## amorphous SiO2/HfO2 gate stack with 75% Gd–25% Mo oxide dipole layer
ML-r²SCAN results
remark: a learned potential made the glass; this method failed a lab check; the HfO2 is largely crystalline
threshold shift: -0.34 V

## spinel magnesium indium sulfide, one indium and one magnesium atom with their lattice sites swapped, charge: 0
ML-r²SCAN results
energy to exchange two nearby atoms: 0.5 eV

## Li-doped Ir at 450 K
ML-r²SCAN results
free energy of segregation to grain boundaries: -0.4 eV

## LuBiSc2(BO3)4 in #1
ML-r²SCAN results
remark: without LO-TO splitting
highest zone-center phonon frequency: 1329 cm⁻¹

## LaMg4Sn12 in #204
ML-r²SCAN results
shear modulus: 14 GPa

## Al3Sc(111)–Mo2C(101) interface
ML-r2SCAN+rVV10 results
remark: this method failed a lab check
work of separation: 3.4 J/m²

## KTe2(102) slab in #139
an ML model of the study of adsorption in HSE06 (starting from r2SCAN+rVV10's structures) results
adsorption energy of O by HSE06: 1.6 eV

## AgSbP2Se6(0001) slab in #148
ML-r2SCAN+rVV10 results
ionization potential: 5.7 eV

## Si0.8Nb0.2O2.1/GaN
ML-r2SCAN with hybrid band edges results
remark: a learned potential made the glass; this method failed a lab check
electron barrier: 2.3 eV

## gamma-Pd2Zn11, one palladium and one zinc atom with their lattice sites swapped, charge: 0
ML-r²SCAN results
energy to exchange two nearby atoms: 0.3 eV

## HfN on Ga2AsSb(110)
ML-r²SCAN results
interface energy: 1.2 J/m²

## TiNb3Mn8 in #8
ML-r²SCAN results
estimated band gap: 0.0 eV

## Ca2Mn(BO3)2 in #2
ML-HSE06 results
formation energy: -2.8 eV per atom

## F-doped Pt at 900 K
ML-r²SCAN results
free energy of segregation to grain boundaries: -0.6 eV

## MoH8N4Cl3O2 in #164
ML-HSE06 results
estimated band gap: 3.2 eV

## SiBP glass (atomic ratio Si:B:P = 28:25:47)
ML-r²SCAN results
remark: a learned potential made the glass
density: 3.5 g/cm³

## LaMgZn17 in #160
ML-r²SCAN results
estimated band gap: 0.0 eV

## CsBiO2 in Fdd2
ML-HSE06 results
estimated band gap: 3.5 eV

## Ga(010)–LiNbO3(11−20) interface
ML-r2SCAN+rVV10 results
remark: this method failed a lab check
work of separation: 0.8 J/m²

## CaY2TiO6 in #146, yttrium antisite on the calcium site
ML-HSE06 results
remark: further charges may be stable
transition level above valence band (+1/0): 4.2 eV

## Zr2CuC in #63
ML-r²SCAN results
bulk modulus: 148 GPa

## Al32.9Sr4Si3.2O59.8 glass
ML-HSE06 results
remark: a learned potential made the glass
estimated gap with tail states: 5.2 eV

## LaBa2Sn5 in #55
ML-HSE06 results
estimated band gap: 0.0 eV

## Sn26.8Ga3.7Zr3.4O66 glass
ML-r2SCAN+rVV10 results
remark: a learned potential made the glass
density: 6.3 g/cm³